Crystal & Symmetry & Theory & ε2^inter(0.75 eV) \\
\hline
Hf6FePPb & P-31m & ML-DFT-r2SCAN & 43.2 \\
AmAgMgTe₃ & P2₁/m, no. 11 & ML-r2SCAN+rVV10 & 9.4 \\
YbOs2Sb2 & I4/mmm & ML-DFT-r2SCAN & 28.4 \\
Hf₂AuSb₂ & P4/mbm, no. 127 & ML-DFT-r2SCAN & 32.7 \\
Sc₂PtSi & P2₁/m, no. 11 & ML-DFT-r2SCAN & 34.6 \\
Y₃Zr₂PbSn₂ & Cmcm, no. 63 & ML-DFT-r2SCAN & 31.8 \\
ZrAu3Al7 & R-3c & ML-DFT-r2SCAN & 23.7 \\
Cu₄Ni₇Rh₃S₂₀ & Imma, no. 74 & ML-DFT-r2SCAN & 24.7 \\
ThCr2Si2-type HoIr₂Si₂ & - & ML-DFT-r2SCAN & 24.4 \\
ErMn₂Ge₂ & I4/mmm, no. 139 & ML-DFT-r2SCAN & 28.8 \\
In₄AsSeS₂ & P2/m, no. 10 & ML-r2SCAN+rVV10 & 10.4 \\
MnFeGa₂ & Pmmm, no. 47 & ML-DFT-r2SCAN & 36.9 \\
Ba₂Sr₂Ga₅Pd₁₀Pt₅ & Pm, no. 6 & ML-DFT-r2SCAN & 42.6 \\
Mn₅Fe₂S₈ & I4/mmm, no. 139 & ML-r2SCAN+rVV10 & 8.5 \\
ZrAl4Pd & F-43m & ML-DFT-r2SCAN & 44.0 \\
Mg₄Zr₅ & Pnma, no. 62 & ML-DFT-r2SCAN & 57 \\
Fe₅Rh₂Pd & R3̄m, no. 166 & ML-DFT-r2SCAN & 34.7 \\
Ni8Cu2Sb & C2/m & ML-DFT-r2SCAN & 65 \\
Ba2Ir5Ga3 & P-4m2 & ML-DFT-r2SCAN & 40.3 \\
Ir₂Ag₄In₃Sn & P4̄m2, no. 115 & ML-DFT-r2SCAN & 46.5 \\
Co₄FeGa₆ & I4̄2m, no. 121 & ML-DFT-r2SCAN & 37.7 \\
Sc₂Ni₂Ca & Cmmm, no. 65 & ML-DFT-r2SCAN & 39.1 \\
Mg12Cu2Ir6Pd3Au & I-4 & ML-DFT-r2SCAN & 52 \\
Sr2RhCu3P4 & P-4m2 & ML-DFT-r2SCAN & 43.2 \\